Compound	Symmetry	System	Method	Remark	Result
two-layer HgInGaS4	-	-	ML-r2SCAN+rVV10	this method failed a lab check	work of separation 0.331 J/m²
In0.25Ga0.75As0.25P0.75/InGaP (In content 31.25%), (001) orientation, at the in-plane lattice constant of GaAs	-	-	ML-HSE06 + spin-orbit coupling	this method failed a lab check	electron barrier from the first layer into the second 0.07 eV
Ta4MoBi4	I4/m	(120) surface	ML-r2SCAN	-	work function 4.08 eV
stack with Nb oxide between amorphous SiO2 and amorphous HfO2 at a coverage of 3.6×10¹⁴ cations/cm²	-	-	ML-r2SCAN	a learned potential made the glass; this method failed a lab check; the HfO2 is largely crystalline	threshold shift -0.238 V
magnesium selenate	P2/c, No. 13	(010) face, from the bulk band edges	ML-HSE06	-	ionization potential 8.88 eV
barium zinc sulfide BaZnS2	P-4m2, No. 115	-	ML-r2SCANh	-	electronic permittivity 5.18
melt-quenched amorphous MgO-La2O3-Nb2O5-SiO2 (17.8 mol% SiO2, 17.2 mol% La2O3 and 10.2 mol% Nb2O5, balance MgO)	-	-	an ML model of a learned potential	-	density 4.64 g/cm³
NiSO4	P2/c	-	ML-HSE06	-	predicted band gap 4.98 eV
PbTiO3/K0.5Na0.5NbO3, (001) orientation, at the in-plane lattice constant of SrHf0.25Ge0.75O3	-	-	an ML model of a dielectric-dependent hybrid + spin-orbit coupling	this method failed a lab check	hole barrier from the first layer into the second 1.18 eV
melt-quenched amorphous Al0.63Hf0.2Si0.17O1.27N0.28	-	-	ML-r2SCAN+rVV10	a learned potential made the glass	density 4.64 g/cm³
amorphous Hf71Lu29 oxide	-	-	ML-r2SCAN	a learned potential made the glass	static dielectric constant 17.9
KNa2ScO3	Pnma	(021) surface, from the bulk band edges	ML-HSE06	-	ionization potential 4.12 eV
Pd(111) deposited on NaCl(110)	-	-	ML-r2SCAN+rVV10	this method failed a lab check	work of separation 0.70 J/m²
YScZn3	C2/m	-	ML-r2SCAN	-	plasma frequency 2.84 eV
sodium titanium oxide Na2TiO3	Pca21, No. 29	-	ML-r2SCAN	-	mean lattice thermal conductivity with one isotope of each element at 300 K by the Boltzmann equation in r2SCAN 4.2 W/(m K)
BaTh6Ir intermetallic	C2/c, No. 15	point defect V(Ba)⁰, barium chemical potential at its upper limit	ML-r2SCAN	-	defect formation energy 1.49 eV
BaAgTeF	R-3m, No. 166	(0001) face	ML-r2SCAN+rVV10	-	ionization potential 4.10 eV
RhPt4 intermetallic	I4/m, No. 87	-	ML-r2SCAN+rVV10	-	shear modulus 90 GPa
lithium mercury lead sulfide Li2HgPbS4	Pc, No. 7	-	ML-HSE06	-	predicted band gap 1.98 eV
Bi6TeO12	R-3, No. 148	-	ML-HSE06	-	electronic permittivity 5.11
monolayer InSe on Ti(10-11)	-	-	ML-r2SCAN+rVV10 with HSE06 band edges	this method failed a lab check	electron barrier 0.91 eV
Sb(0001) on LaAlO3(11−20) (rhombohedral perovskite structure)	-	-	ML-r2SCAN+rVV10 with HSE06 band edges	-	electron barrier 2.03 eV
a-SiO2/a-HfO2 heterostructure with a ternary oxide interlayer of 75 cation% Zr and 25 cation% Hg	-	-	ML-r2SCAN	a learned potential made the glass; this method failed a lab check; the HfO2 is largely crystalline	threshold shift -0.457 V
Y3GaTe6	P21	-	ML-HSEsol	-	static permittivity 15.0
lithium barium tungsten oxide Li2BaW2O8	C2/c, No. 15	W vacancy hopping, ion charge: 2, path: the easiest	ML-HSE06 on a learned potential's paths	-	migration barrier 1.76 eV
Li4AlScO2N2	P-1, No. 2	(100) face	ML-r2SCAN	-	ionization potential 3.49 eV
lithium sodium titanium oxide Li2Na2TiO4	P21/c, No. 14	(10-2) face, from the bulk band edges	ML-r2SCAN	-	ionization potential 5.01 eV
MnTi(SO4)3	R3c, No. 161	-	ML-r2SCAN+U and HSE06	-	electronic permittivity 2.98
SrSc2In2O7	Cmmm	-	ML-r2SCAN	-	shear modulus 73 GPa
GdNbO4	P2/c	-	ML-r2SCAN+rVV10	-	energy of formation -3.49 eV per atom
scandium silicide Sc6Si5	Ibam, No. 72	-	ML-PBEsol	-	resistivity at 300 K 161 μΩ cm
rubidium nickel scandium fluoride RbNiScF6	Imma, No. 74	-	ML-r2SCAN+U	-	mean electron mass 6.1 electron masses